Machine-learning estimates, not calculations

At the ML-estimated r2SCAN level, W interstitial migration in 3C-silicon carbide [F-43m] (neutral) shows a migration barrier of 2.02 eV.

At the ML-predicted HSE06 level, the Se<sub>O</sub>-Zn<sub>Hf</sub> complex in zircon-type hafnium silicate shows an association energy (Se<sub>O</sub><sup>••</sup> + Zn<sub>Hf</sub><sup>×</sup> ⇌ (Se<sub>O</sub>–Zn<sub>Hf</sub>)<sup>••</sup>, energy cost of separating the pair) of 3.79 eV.

According to ML-estimated HSE06, the P<sub>Si</sub>-Ni<sub>i</sub> complex in c-silicon has an association energy (Fermi energy at mid-gap, energy cost of separating the pair) of -0.08 eV.

According to ML-estimated HSE06, the Lu<sub>Hf</sub>-Sn<sub>Hf</sub> complex in baddeleyite-type hafnium oxide has an association energy (Fermi energy at mid-gap, energy cost of separating the pair) of 0.06 eV.